## amorphous Si87Al13 oxynitride with 11% N
ML-r²SCAN results
remark: a learned potential made the glass
per-atom formation energy: -2.7 eV per atom

## LaMnAsO in P4/nmm, #129
ML-HSE06 results
estimated bandgap energy: 1.7 eV

## Hf in P63/mmc, dilute Se solute
ML-r²SCAN results
solution energy E_sol (elemental solute reference): -0.3 eV

## V4NbFe in P4/mmm, #123, (110) surface plane
an ML model of the study of adsorption in HSE06+D4 (starting from r2SCAN's structures) results
E_ads of CH3 (HSE06+D4): -0.5 eV

## Rb2Sc2Sb2S in I4/mmm, #139
ML-r2SCAN+rVV10 results
shear modulus G: 19 GPa

## HfZr12Ti6Bi5 in Pmmm, (001) surface
ML-r2SCAN+rVV10 results
surface energy per unit area: 1.6 J/m²

## calcium orthogermanate in I4/mmm, #139, N substitutional on O, Δμ at the growth limit of lowest defect ΔHf
ML-r2SCAN with HSE06 band edges results
remark: further charges may be stable
formation energy for EF in the middle of the band gap: 2.3 eV

## BeGaAsTe in P2221, #17
ML-r2SCAN+rVV10, quasi-harmonic to first order results
direction-averaged linear expansion coefficient αL(300 K) computed with the r2SCAN functional: 7 10⁻⁶/K

## amorphous 81SiO2-19La2O3 (mol%)
ML-r2SCAN+rVV10 results
remark: a learned potential made the glass
energy of formation ΔEf: -3.3 eV per atom

## LaRuGe in Pnma, #62
ML-r²SCAN results
heat of formation: -0.7 eV per atom

## Na6Mg2ZnSi15 in P21/c, #14, (100) surface plane
ML-RPBE results
energy of adsorption of CO (GGA-RPBE): -0.4 eV

## VFePd2 in P4/mmm, #123, one palladium and one vanadium atom with their lattice sites swapped, charge: 0
ML-r²SCAN results
energy required to interchange two atoms on nearby lattice sites: 0.3 eV

## Y6O5F8 in C222
ML-r²SCAN results
bulk modulus K: 125 GPa

## Mn6ScGa2 in R-3m, #166, (10-14) surface plane
ML-r²SCAN results
work function φ: 3.8 eV

## tetragonal HgCdTe2(100) [zincblende (110)]/rhombohedral GaBO3(10-14) heterojunction
ML-r2SCAN+rVV10 with HSE06 band edges results
barrier height for holes going from HgCdTe2 to GaBO3: 3.8 eV

## La3Ir7B2 in C2/m, #12
ML-r²SCAN results
free-carrier plasma frequency: 2.6 eV